Within ML-r²SCAN+U, Na2Li2IrTeO6 (C2) is found to have a hole mass of 7.3 m_e.
Within ML-DFT-r2SCAN, SnGeS2 (R3m) is found to have a hole mass of 0.47 m_e.
Sc₂CoMnO₆ (P2₁/c, no. 14) was studied in ML-r²SCAN+U, where its hole mass equals 3.06 m_e.
Within ML-r²SCAN, averaged at 300 K, over all directions, Li3Cu2As5O10 (I-42d) is found to have a mean hole mass of 9.4 mₑ.
Within ML-DFT-r2SCAN, ErCuMo₂O₈ (P1̄, no. 2) is found to have a hole mass of 4.0 m_e.
Within ML-DFT-r2SCAN, Ca₂B₅O₉(OH) (P2₁/c, no. 14) is found to have a hole mass of 11.8 m_e.
Nd₈Ge₄Se₁₅O₅ (C2/m, no. 12) was studied in ML-r²SCAN+rVV10, where its hole mass equals 1.52 m_e.
Within ML-DFT-r2SCAN, Sr2La3YSb16S6O36 (Fm-3m) is found to have a hole mass of 4.0 m_e.
Within ML-DFT-r2SCAN, Mg₃NiO₄ (R3̄m, no. 166) is found to have a hole mass of 3.9 m_e.
FScSnS₃ (Cmc2₁, no. 36) was studied in ML-DFT-r2SCAN, where its hole mass equals 1.00 m_e.
C₁₂H₈Ag₂NiN₈ (C2/c, no. 15) was studied in ML-r²SCAN+rVV10, where its hole mass equals 4.4 m_e.
Within ML-r²SCAN+U, K₂Mn₅Zn₅As₂O₁₆ (P1̄, no. 2) is found to have a hole mass of 9.6 m_e.
CsMgAlF₆ (Imma, no. 74) was studied in ML-DFT-r2SCAN, where its hole mass equals 9.9 m_e.
Ca2ZnHfS5 (R-3) was studied in ML-DFT-r2SCAN, where its hole mass equals 0.88 m_e.
CsPuMg₃Te₄Se (Fmm2, no. 42) was studied in ML-r²SCAN+rVV10, where its hole mass equals 2.36 m_e.
Within ML-DFT-r2SCAN, K3Ca2PaO6 (Amm2) is found to have a hole mass of 3.7 m_e.
Within ML-r²SCAN+rVV10, TaSbS₄ (C2/m, no. 12) is found to have a hole mass of 0.45 m_e.
Within ML-r²SCAN+U, SrAu₄O₈ (R3̄m, no. 166) is found to have a hole mass of 3.8 m_e.
calcium hypophosphite (C2/c, no. 15) was studied in ML-r²SCAN+rVV10, where its hole mass equals 4.0 m_e.
FrAcSe₂ (R3̄m, no. 166) was studied in ML-r²SCAN+rVV10, where its hole mass equals 1.36 m_e.
Within ML-DFT-r2SCAN, Sr₄PTe₂Br (P2/m, no. 10) is found to have a hole mass of 0.92 m_e.
BaIn2F8 (C2/m) was studied in ML-DFT-r2SCAN, where its hole mass equals 6.4 m_e.
Within ML-DFT-r2SCAN, TlTaO₂F₂ (P2₁/c, no. 14) is found to have a hole mass of 2.39 m_e.
Li₄AlCr₃O₈ (P2/m, no. 10) was studied in ML-r²SCAN+U, where its hole mass equals 7.1 m_e.